nickel disilicide (110) on zirconium trisulfide (001) / ML-r2SCAN+rVV10 / shortest interatomic distance across the interface: 2.77 angstrom
Ni$_3$Sn$_4$ (100) on cesium bromide (100) / ML-r2SCAN+rVV10 / shortest interatomic distance across the interface: 2.44 angstrom